Estimated by a model fitted to DFT

surrogate HSE06 predicts that the nearest-neighbour pair of the Be_i defect and a single Hf interstitial in HfO2 in Pca21 has an energy released by the reaction Be_i(0) + Hf_i(0) → Be_i–Hf_i(0) of 0.99 eV.
surrogate HSE06 predicts that a complex of Ge replacing an Al atom and a Te atom occupying an O site in theta-Al2O3 in C2/m has a stabilization energy of the pair in Ge_Al(-1) + Te_O(0) → Ge_Al–Te_O(-1) of 0.9 eV.
surrogate HSE06 predicts that the nearest-neighbour configuration of a single Be atom replacing C and the P-on-Si substitution in 4H-SiC in P63mc has a reaction energy gain for Be_C(0) + P_Si(+1) → Be_C–P_Si(+1) of 1.21 eV.
surrogate HSE06 predicts that the nearest-neighbour configuration of a single Ag atom replacing Zn and Sc substituting for Zn in zinc-blende ZnS in F-43m has a binding energy, neutral complex from neutral partners of 3.08 eV.
ML-estimated HSE06 predicts that Ge on Al's site next to Mn on Al's site in wurtzite AlN in P63mc (remark: shallow levels aren't counted) has a E(+2/+1) − E_VBM of 0.8 eV.